Values estimated by a neural network for possibly hypothetical materials (not simulated directly).

* Rb2SeBr4 (I4/mmm, No. 139): ML-r2SCAN+rVV10 hole mass 9.5 m_e
* VLa3RaO8 (Cmcm, No. 63): ML-r2SCAN hole mass 3.11 m_e
* C24H20Fe3N10O10 (P-1): ML-r2SCAN+rVV10 hole mass 20.9 m_e
* LaSe3H3 (P6_3/m, No. 176): ML-r2SCAN hole mass 0.64 m_e
* BiTbCl6 (C2, No. 5): ML-r2SCAN+rVV10 hole mass 2.77 m_e
* CaF·2H2O (P2_1/c, No. 14): ML-r2SCAN+rVV10 hole mass 9.9 m_e
* Mg3Te2F2 (C2/m): ML-r2SCAN+rVV10 hole mass 0.53 m_e
* Sb2TeS2 (R-3m, No. 166): ML-r2SCAN+rVV10 hole mass 0.53 m_e
* Cs2GaAlTe4 (I-42m): ML-r2SCAN+rVV10 hole mass 0.94 m_e
* BeMgSi2P4 (I-4, No. 82): ML-r2SCAN+rVV10 hole mass 0.57 m_e
* GeNF (P21/m): ML-HSE06 with spin-orbit coupling where it matters, averaged at 300 K, over all directions mean hole mass in HSE06 1.22 mₑ
* Pb4GaSb3O13 (P-1): ML-r2SCAN hole mass 2.71 m_e
* Bi2Rb2CsCl9 (P-3m1, No. 164): ML-r2SCAN+rVV10 hole mass 1.21 m_e
* NpBr2Cl2 (Cmmm, No. 65): ML-r2SCAN+rVV10 hole mass 4.0 m_e
* C17H15BrO3 (P-1, No. 2): ML-r2SCAN+rVV10 hole mass 9.4 m_e
* Li2Si2O5 (Pbcm, No. 57): ML-r2SCAN hole mass 6.2 m_e